Estimated by a model fitted to DFT

Calculations on V(110) on Si-ended Mo3Si(110) (A15 structure) with ML-predicted r2SCAN+rVV10 (remark: this method has passed no lab check, and failed one on pairs that react) yield an ideal work of separation (W_sep) of 4.77 J m-2.
Calculations on CoAl(110) in contact with W5Si3(101) (W5Si3 structure) with ML-predicted r2SCAN+rVV10 (remark: this method has passed no lab check, and failed one on pairs that react) yield an ideal work of separation (W_sep) of 3.99 J m-2.
With ML-predicted r2SCAN+rVV10, we obtain for Cr2AlC(10-10) on a HfH2(101) substrate a separation work of 1.78 J m-2.
Calculations on Cmcm BaPd(010) on Pm-3m CsCl(110) with ML-predicted r2SCAN+rVV10 (remark: this method failed a lab check: work of separation) yield a separation work of 0.3 J m-2.